Machine-learning estimates for possibly hypothetical materials (not first-principles results)

Q: What does ML-r2SCAN give for a neutral missing Se atom in La12GeMg3Er5Se27 (P3, #143) (Se-rich)?
A: The formation energy is 3.4 eV.

Task: estimate the ML-r2SCAN result for crystalline NbNiN2 on amorphous ZrO2 (remark: a learned potential made the glass; this method failed a lab check).
Answer: effective work function 4.0 eV

Q: What does an ML model of a learned potential give for a-SiO2-TiO2-Y2O3-Ta2O5 (molar ratio 46.7:33.5:14.4:5.4)?
A: The density is 4.0 g/cm³.

Task: estimate the ML-r2SCAN+rVV10 result for a-Si0.63Mg0.37O0.8N0.55 (remark: a learned potential made the glass).
Answer: density 2.8 g/cm³